Output of a DFT surrogate for possibly hypothetical materials (not calculations)

We ran ML-r2SCAN+rVV10 on single-layer PtS2 contacted by Os(10-10) and found that its work of adhesion W_adh for rigid separation is 2.99 J m⁻².

We ran ML-r2SCAN+U on Rh6FeCu5O13 (space group #187) and found that its shear modulus G is 48.1 GPa.

We ran ML-r²SCAN on Cu alloyed with Fe (T = 700 K) and found that its Gibbs free energy of grain boundary segregation is -0.14 eV.

We ran ML-r2SCAN and r2SCAN+rVV10 on Bi2Sr5Se2S6 (space group #164) and found that its static ε_r is 22.9.

We ran ML-HSE on Sc6SiS4 (space group #12) and found that its estimated band gap is 0.00 eV.

When the (310) facet of ZnLi2Sb (space group #225) is calculated with ML-r2SCAN+rVV10, the WF is 3.64 eV.

We ran ML-r2SCAN with HSE06 band edges on Y3Si5 on AlN(000-1) (remark: this method failed a lab check) and found that its Φ_Bn is 2.04 eV.

We ran ML-r2SCAN+rVV10 with HSE06 band edges on an arsenic vacancy (VAs) in Ga7CuAs6Te2 (space group #115) (in the growth that favours it most) (remark: further charges may be stable) and found that its formation energy for E_F in the middle of the band gap is 2.66 eV.

When melt-quenched amorphous As0.49Se0.32Si0.12Ge0.07 is calculated with an ML model of a learned potential, the dens. is 4.05 g/cc.

When Ag4CdK2Te2O9 (space group #9) is calculated with ML-r2SCAN+rVV10, the effective mass of holes is 2.64 m₀.

We ran ML-r²SCAN on an amorphous SiO2–HfO2 dielectric stack incorporating an interlayer of yttrium oxide (remark: a learned potential made the glass; this method failed a lab check; the HfO2 is largely crystalline) and found that its ΔV_th is -0.389 V.

When fcc Cu(110)/triclinic Fe3Al2Si3(001) is calculated with ML-r2SCAN+rVV10 with HSE06 band edges (remark: this method failed a lab check), the Φ_Bn is 0.85 eV.